Estimates, from a fitted model

For each compound: ML-estimated characteristic Debye temperature [kelvins]; ML-estimated incompressibility [GPa]; ML-estimated thermal conductivity λ [W/(m K)]; ML-estimated atomic volume [Å³]; ML-estimated thermal expansion coefficient [10⁻⁶ K⁻¹]
Gd11Ta9Rh4: 187 81 8.2 23 9
SrMgCdSb2: 229 39.9 1.39 30 15
MgSn6O6: 283 41.6 2.50 18.2 14
Ca2In4Ag2Se9: 191 42.7 0.85 26 12
Cs2Se: 114 13.8 0.78 44 35
ZrNi2Sn2 [P42/mnm]: 305 131 19.7 17.3 12
NiO3Sr2: 437 111 3.50 14.4 13
Ca3.3Y0.7Bi3: 200 40.0 1.23 32 16